Estimates, from a fitted model

# ML-estimated bulk modulus [GPa]; ML-estimated modulus of elasticity [gigapascals]; ML-estimated Debye temperature [K]
orthorhombic LaHO2 (Pnma), 76 92 350
Au0.13Pd0.87Te2, 62 72 210
Na10NdGe12, 28.8 36.8 250
YBe13, 115 270 1000
Ru2VO6, 235 218 540
IrRu4O13, 153 197 470
Mg0.97Mn0.03O2H2, 41.1 87 570
MgH2WO5, 56 83 370
Dy2SrCo2O7, 159 205 420
CaNiS2, 60 86 370
Na3SBr, 25.0 37.5 290
HoGa4, 75 92 270
Cu1.45Pb0.55SiO4, 77 99 380
TbNbO3, 177 214 440
K3Si6I13O16, 20.0 29.3 190
Be4H2O9Sn2, 122 199 610